Estimates for ideal, clean interfaces

## Pt2Si3(10-10) (P63/mmc) grown on LaOF(001) (P4/nmm)
estimated r²SCAN+rVV10 results
remark: this method failed a lab check: work of separation
separation work: 1.04 J m⁻²

## PtSi(100) (Pnma) grown on MgB7(001) (Imma)
estimated r²SCAN+rVV10 results
remark: this method failed a lab check: work of separation
separation work: 3.46 J m⁻²

## Os(0001) on MoO2(010) (tugarinovite structure)
estimated r²SCAN+rVV10 results
remark: this method has passed no lab check, and failed one on pairs that react
ideal work of separation (W_sep): 2.1 J m⁻²

## ScSi(111) (Cmcm) grown on CuGaSe2(103) (I-42d)
estimated r²SCAN+rVV10 results
remark: this method failed a lab check: work of separation
separation work: 1.6 J m⁻²

## CaS(100) (Fm-3m) grown on La2O2S(01-11) (P-3m1)
estimated r²SCAN+rVV10 results
separation work: 0.96 J m⁻²

## Al(110) (Fm-3m) grown on K2SnCl6(100) (Fm-3m)
estimated r²SCAN+rVV10 results
remark: this method failed a lab check: work of separation
separation work: 0.32 J m⁻²

## TaSi2(0001) (P6422) grown on Ti3AlC(100) (Pm-3m)
estimated r²SCAN+rVV10 results
separation work: 4.13 J m⁻²

## W(100) (Im-3m) grown on V3Ge(100) (Pm-3n)
estimated r²SCAN+rVV10 results
separation work: 5.44 J m⁻²

## film of Sr(111) on rock salt-structured ZrC(001)
estimated r²SCAN+rVV10 results
remark: this method has passed no lab check, and failed one on pairs that react
ideal work of separation (W_sep): 1.24 J m⁻²

## Pm-3m Ni3Si(100) on P-6m2 MoC(10-10)
estimated r²SCAN+rVV10 results
separation work: 5.56 J m⁻²

## Cu2HgSiSe4(010) (Pmn21) grown on CaF2(111) (Fm-3m)
estimated r²SCAN+rVV10 results
separation work: 0.28 J m⁻²

## PtCoO2(01-12) (R-3m) grown on Cu3Sn(100) (Pmmn)
estimated r²SCAN+rVV10 results
separation work: 1.88 J m⁻²

## NiGe(101) (Pnma) grown on Pd2B(010) (Pnnm)
estimated r²SCAN+rVV10 results
separation work: 2.86 J m⁻²

## TaNi2(001) (I4/mmm) grown on Mn2Au(001) (I4/mmm)
estimated r²SCAN+rVV10 results
separation work: 3.72 J m⁻²

## Rh2P(111) (Fm-3m) grown on Ni2In3(0001) (P-3m1)
estimated r²SCAN+rVV10 results
separation work: 2.22 J m⁻²

## Bi2Ru2O7(111) (Fd-3m) grown on FeP2(010) (Pnnm)
estimated r²SCAN+rVV10 results
remark: this method failed a lab check: work of separation
separation work: 2.05 J m⁻²

## MgB2(10-11) (P6/mmm) grown on YNiSb(100) (F-43m)
estimated r²SCAN+rVV10 results
remark: this method failed a lab check: work of separation
separation work: 2.08 J m⁻²

## Mo5Ge3(101) (I4/mcm) grown on Nb(110) (Im-3m)
estimated r²SCAN+rVV10 results
separation work: 4.32 J m⁻²

## Ni3Se2(10-11) (R32) grown on CuSe2(101) (Pnnm)
estimated r²SCAN+rVV10 results
separation work: 0.7 J m⁻²

## film of Ce(111) on Nb-terminated aluminium diboride-structured NbB2(0001)
estimated r²SCAN+rVV10 results
remark: this method has passed no lab check, and failed one on pairs that react
ideal work of separation (W_sep): 3.48 J m⁻²

## Cu6Sn5(100) (C2/c) grown on Hf3Ge2(110) (P4/mbm)
estimated r²SCAN+rVV10 results
separation work: 2.96 J m⁻²

## film of Sc(0001) on Si-terminated caesium chloride-structured RuSi(111)
estimated r²SCAN+rVV10 results
remark: this method has passed no lab check, and failed one on pairs that react
ideal work of separation (W_sep): 3.86 J m⁻²

## Ti2AlN(0001) (P63/mmc) grown on ZrO2(100) (Pca21)
estimated r²SCAN+rVV10 results
remark: this method failed a lab check: work of separation
separation work: 3.2 J m⁻²

## Al(100) (Fm-3m) grown on KI(100) (Fm-3m)
estimated r²SCAN+rVV10 results
remark: this method failed a lab check: work of separation
separation work: 0.27 J m⁻²

## Nb2Se(001) (C2/m) grown on V3Ge(110) (Pm-3n)
estimated r²SCAN+rVV10 results
separation work: 2.89 J m⁻²

## PtS(100) (P42/mmc) grown on Rb2PtCl6(111) (Fm-3m)
estimated r²SCAN+rVV10 results
separation work: 0.75 J m⁻²

## NbRu(111) (P4/mmm) grown on UO3(100) (Pm-3m)
estimated r²SCAN+rVV10 results
remark: this method failed a lab check: work of separation
separation work: 3.09 J m⁻²

## C2/c Cu6Sn5(110) on I-4 Ni3P(101)
estimated r²SCAN+rVV10 results
separation work: 2.34 J m⁻²

## Rb2Se(110) (Fm-3m) grown on Ba3V2O8(01-12) (R-3m)
estimated r²SCAN+rVV10 results
separation work: 0.78 J m⁻²

## Pm-3m NbIr3(110) on P63/mmc Re(10-10)
estimated r²SCAN+rVV10 results
separation work: 5.25 J m⁻²

## YPt2(110) (Fd-3m) grown on K2S3(010) (Cmc21)
estimated r²SCAN+rVV10 results
remark: this method failed a lab check: work of separation
separation work: 1.73 J m⁻²

## Cu(111) (Fm-3m) grown on BaZnO2(10-10) (P3121)
estimated r²SCAN+rVV10 results
remark: this method failed a lab check: work of separation
separation work: 1.34 J m⁻²